Values estimated by a neural network for real and hypothetical materials:

Crystal, Space group, Case, Method, Remark, Result
monoclinic Lu6SiO8(PO4)2, C2, "interstitial lutetium, in the growth regime where the defect forms most readily", ML-r²SCAN with HSE06 band edges, further charges may be stable, formation energy with Fermi level at valence band top (charge -1) 12.9 eV
monoclinic LiSb3O8, Cm, -, ML-r²SCAN with spin–orbit coupling, -, conduction spin splitting 0 meV
trigonal Rh2Co3, P-3m1, -, ML-DFT (r2SCAN), -, reflectance (dip in reflectance) 63 %
orthorhombic Hf5Ta15Ga6Si18Ni8, Immm, -, ML-DFT (r2SCAN), -, states at the Fermi level 0.36 per eV per atom